Estimates from a network trained on simulations for known or invented materials (not first-principles results):

tungsten trioxide (001)/tungsten(110) interface by ML-r2SCAN+rVV10 (remark: this method failed a lab check) -> work of separation 1.80 J/m²
Tl(0001) on TiAl-ended Ti3AlC(001) (antiperovskite structure) by ML-r2SCAN+rVV10 (remark: this method failed a lab check) -> work of separation 1.49 J/m²
lanthanum gallate (010)/tin(100) interface by ML-r2SCAN+rVV10 (remark: this method failed a lab check) -> work of separation 1.43 J/m²
Sc-terminated scandium diboride (0001)/nickel(111) interface by ML-r2SCAN+rVV10 (remark: this method failed a lab check) -> work of separation 4.42 J/m²
tin monoxide (001)/rhodium(111) interface by ML-r2SCAN+rVV10 (remark: this method failed a lab check) -> work of separation 2.26 J/m²
CuAu(101) on SiO2(0001) (quartz structure) by ML-r2SCAN+rVV10 (remark: this method failed a lab check) -> work of separation 0.33 J/m²
Rh(001) on Ti2N(110) (anti-rutile structure) by ML-r2SCAN+rVV10 (remark: this method failed a lab check) -> work of separation 4.88 J/m²
magnesium carbonate (101̄4)/AgMg(110) interface by ML-r2SCAN+rVV10 (remark: this method failed a lab check) -> work of separation 0.50 J/m²
Pb(111) on Mo-ended Mo3Si(110) (A15 structure) by ML-r2SCAN+rVV10 (remark: this method failed a lab check) -> work of separation 2.41 J/m²
Al-terminated lithium aluminate (101)/iron(110) interface by ML-r2SCAN+rVV10 (remark: this method failed a lab check) -> work of separation 1.90 J/m²
diplatinum silicide (101)/scandium(0001) interface by ML-r2SCAN+rVV10 (remark: this method failed a lab check) -> work of separation 4.06 J/m²
Ir(001) on B-ended NbB2(0001) (aluminium diboride structure) by ML-r2SCAN+rVV10 (remark: this method failed a lab check) -> work of separation 5.23 J/m²